Machine-learning estimates, not calculations

R-3c Al2O3(01-12) on R-3 NiTiO3(10-11) by ML-r²SCAN+rVV10 => work of separation 1.64 J/m²
cubic SiC$_2$N$_4$(100) on chalcopyrite AgAlTe$_2$(101) by ML-r²SCAN+rVV10 => work of separation 0.95 J/m²